| formula | theory | valence band step from TiGeO4 to GeAsSe [eV] |
|---|---|---|
| GeAsSe (001)/TiGeO4 (001) [I41/a] heterojunction | ML-r2SCAN+rVV10 with HSE06 band edges | 2.33 |